Learned estimates of DFT results:

With ML-r2SCAN+rVV10, we obtain for Ge30Si25Se28S17 glass (at.%) (remark: a learned potential made the glass) a Young's modulus of 36.5 GPa. With ML-r²SCAN, we obtain for Pd6AuSb in Cc a shear modulus of 38.5 GPa. Calculations on AuPb3 on 4H-SiC(000-1) with ML-r²SCAN yield an interface energy of 1.80 J/m². Calculations on VSb2O6 in P4_2/mnm with ML-r²SCAN yield a plasma frequency of 1.25 eV. Calculations on InSbSe3 in Pnma (at 300 K) with ML-r2SCAN+rVV10 yield an isotopically pure lattice thermal conductivity of 1.06 W/(m K). Calculations on Si0.59Ta0.37Sc0.04O1.17N0.66 glass with ML-r²SCAN (remark: a learned potential made the glass) yield a formation energy of -2.17 eV/atom. With ML-r²SCAN, we obtain for C8H18N3S3V in P-3m1 (at 300 K) an isotopically pure lattice thermal conductivity of 1.64 W/(m K). With ML-r²SCAN, we obtain for Mg2GaPN4 in Pmn2_1 a mean lattice thermal conductivity with one isotope of each element at 300 K by the Boltzmann equation in r2SCAN of 48 W/(m K). With ML-r2SCAN+rVV10, we obtain for BaThS3 in Cmcm (remark: without LO-TO splitting) a highest zone-center phonon of 345 cm-1. Calculations on Co3Al2B2 in Cmmm with ML-r2SCAN+rVV10 yield a bulk modulus of 212 GPa. Calculations on Ba2Sr(FeO3)2 in R-3m (temp. 300 K) with ML-r²SCAN yield an isotopically pure lattice thermal conductivity of 1.63 W/(m K). With ML-r²SCAN, we obtain for a crystalline RuLu/a-SiO2 stack (remark: a learned potential made the glass) a unrelaxed work of separation of 2.86 J/m². With ML-HSE06, we obtain for La2Sc6Se12S in P6322 a predicted band gap of 1.45 eV. Calculations on Cu5Ga2S7 in C2 with ML-r²SCAN yield a predicted band gap of 0.00 eV. With an ML model of a dielectric-dependent hybrid + SOC, we obtain for the PbZr0.25Sn0.75O3/NaNbO3 heterojunction, pseudomorphic on LaScO3(001) (remark: this method failed a lab check) a hole barrier from the first layer into the second of 0.36 eV. With ML-r2SCAN with HSE06 band edges, we obtain for ErAu2/β-Ga2O3(100) (remark: this method failed a lab check; 4f levels left out) an electron barrier of 0.07 eV. Calculations on PrMg(110) deposited on Li2AgSb(110) with ML-r2SCAN+rVV10 (remark: this method failed a lab check) yield a work of separation of 1.53 J/m². Calculations on Rh(001) deposited on ZrC(001) (rock salt structure) with ML-r2SCAN+rVV10 (remark: this method failed a lab check) yield a work of separation of 3.77 J/m². With ML-r²SCAN, we obtain for amorphous Si71Ta19Ti10 oxynitride with 33% N (remark: a learned potential made the glass) a formation energy of -2.22 eV/atom. Calculations on a dilute Cr solute in Rh in Fm-3m with ML-r²SCAN yield a heat of solution from its element of -0.57 eV. Calculations on a neutral germanium-site vacancy in GePt3Cu2 in Cmmm (Ge-rich regime) with ML-r²SCAN yield a formation energy of 1.26 eV. Calculations on a neutral Sr vacancy in Sr3Sn2N2 in P21/m (Sr-rich) with ML-r²SCAN yield a formation energy of 3.61 eV. With ML-r2SCAN+rVV10, we obtain for the (011) surface plane of InP2O2N3 in P2_1/c an ionization potential of 6.22 eV. Calculations on a crystalline Pd3V/a-SiO2 stack with ML-r²SCAN (remark: a learned potential made the glass; this method failed a lab check) yield an effective work function of 4.61 eV. Calculations on ZrO2–Ga2O3 glass (85.1 mol% ZrO2, 14.9 mol% Ga2O3) with ML-r2SCAN+rVV10 (remark: a learned potential made the glass) yield a formation energy of -3.29 eV/atom. With ML-r²SCAN, we obtain for crystalline YZrN2 on amorphous HfO2 with 2 O/nm² between them (remark: a learned potential made the glass) a unrelaxed work of separation of 3.87 J/m². With ML-HSE06 + SOC, we obtain for the In0.1875Al0.8125As0.8125P0.1875/In0.5Al0.5As0.5P0.5 heterojunction, pseudomorphic on In0.0625Ga0.9375As(001) (remark: this method failed a lab check) a hole barrier from the first layer into the second of -0.07 eV. Calculations on the (0001) surface plane of ZrCl (zirconium monochloride) in R-3m with ML-r2SCAN+D4 yield a work function of 3.81 eV. Calculations on KLiPrNbO5 in P4/nmm with ML-r²SCAN yield a hole mass of 2.03 m_e. With ML-r²SCAN, we obtain for TaFe4Rh in Cmmm a formation energy of -0.13 eV/atom. Calculations on the (0001) surface plane of NiTcO3 in R-3 with ML-r2SCAN+U yield an ionization potential of 4.99 eV. With ML-r2SCAN+rVV10 with HSE06 band edges, we obtain for a selenium-site vacancy in Sn4SeS3 in P-1 (under the most favorable growth conditions for the defect) (remark: further charges may be stable) a formation energy with Fermi level in mid gap of 1.53 eV.